Machine-learning estimates, not calculations

Pm-3m ThTe (110) grown on Pm-3n Nb3Au (100) by estimated r²SCAN+rVV10 => interfacial work of separation 2.6 J/m^2
Pnma SrHfO3 (001) grown on F-43m LiAlGe (110) by estimated r²SCAN+rVV10 => interfacial work of separation 1.8 J/m^2
Cmcm FeAl6(001) on Cmmm Ta5B6(010) by estimated r²SCAN+rVV10 => interfacial work of separation 4 J/m^2
P63/mmc NiSb(0001) on Pmn21 Cu2HgSiSe4(010) by estimated r²SCAN+rVV10 (remark: this method failed a lab check: work of separation) => interfacial work of separation 1.8 J/m^2
R-3m LiRhO2 (10-14) grown on F-43m InP (110) by estimated r²SCAN+rVV10 => interfacial work of separation 1.5 J/m^2
F-43m ZnS (110) grown on I-42d CuPN2 (101) by estimated r²SCAN+rVV10 => interfacial work of separation 0.9 J/m^2
Sc(0001) on RuSi(110) (caesium chloride structure) by estimated r²SCAN+rVV10 (remark: this method has passed no lab check, and failed one on pairs that react) => interfacial work of separation 3.6 J/m^2
P63/mmc AuSn (10-10) grown on P6/mmm TaB2 (10-11) by estimated r²SCAN+rVV10 => interfacial work of separation 1.3 J/m^2
Pnma NiGe (001) grown on Fm-3m Co2MnGe (100) by estimated r²SCAN+rVV10 => interfacial work of separation 3.6 J/m^2
P63/mmc BN (0001) grown on Fm-3m K2O (111) by estimated r²SCAN+rVV10 => interfacial work of separation 0.2 J/m^2
I4/mmm Pt2Si (100) grown on C2/m Ni3Sn4 (001) by estimated r²SCAN+rVV10 => interfacial work of separation 2.6 J/m^2
Na (110)/CoSi (001) (FeSi type) interface by estimated r²SCAN+rVV10 (remark: this method has passed no lab check, and failed one on pairs that react) => interfacial work of separation 1.4 J/m^2
Mg(0001) on Sn-ended Ti2SnC(0001) (211 MAX structure) by estimated r²SCAN+rVV10 (remark: this method has passed no lab check, and failed one on pairs that react) => interfacial work of separation 1.6 J/m^2
Cd (0001)/CaTiO3 (100) (orthorhombic perovskite type) interface by estimated r²SCAN+rVV10 (remark: this method failed a lab check: a work of adhesion's change between two substrates) => interfacial work of separation 0.5 J/m^2
Pnma Ru2Si (010) grown on Im-3m Na (110) by estimated r²SCAN+rVV10 => interfacial work of separation 1.5 J/m^2
R-3m B6As (10-11) grown on F-43m TiPtSn (110) by estimated r²SCAN+rVV10 => interfacial work of separation 2.6 J/m^2